Output of a DFT surrogate (not calculations).

Calculations on TbPSb2 (space group R32) with ML-r2SCAN yield a bare plasma frequency ω_pl of 2.2 eV.
With ML-r2SCAN+rVV10, we obtain for SbW6S6 (space group C2/m) an E_form of -0.4 eV/atom.
Calculations on the (11-20) surface of CsZn7 (space group R-3m) with ML-r2SCAN yield a workfunction of 3.2 eV.
With ML-r2SCAN, we obtain for the (310) facet of Sn3Ti (space group P42/mnm) a workfunction of 4.2 eV.
Calculations on CuYN2 (space group P4/mmm) with ML-r2SCAN yield an elastic shear modulus of 98 GPa.
Calculations on the Si/a-Er0.7Zn0.3O1.35 interface with ML-r2SCAN with hybrid band edges (remark: a learned potential made the glass; this method failed a lab check; 4f levels left out) yield an E_c(insulator) - E_c(semiconductor) of 1.0 eV.
With ML-r2SCAN with hybrid band edges, we obtain for the AlGaAs2/a-ErYO3 interface (remark: a learned potential made the glass; this method failed a lab check; 4f levels left out) an E_c(insulator) - E_c(semiconductor) of 1.1 eV.
With ML-r2SCAN with HSE06 band edges, we obtain for an AuAl2/AlGaSb2 (110) stack (remark: this method failed a lab check) an n-type Schottky barrier of 0.4 eV.
Calculations on a Ni5Ga3/6H-SiC (0001) stack with ML-r2SCAN with HSE06 band edges (remark: this method failed a lab check) yield an n-type Schottky barrier of 1.1 eV.
With ML-r2SCAN, we obtain for Fe on AlAs(110) an interfacial energy per unit area (γ_int) of 3.7 J/m².
With ML-r2SCAN, we obtain for Rh12Co3Fe2Ga2Zn4Mn (space group Cm) an E_form of -0.4 eV/atom.
With ML-r2SCAN, we obtain for crystalline Hf3In on amorphous ZrO2 (remark: a learned potential made the glass; this method failed a lab check) a Φ_m,eff of 3.6 eV.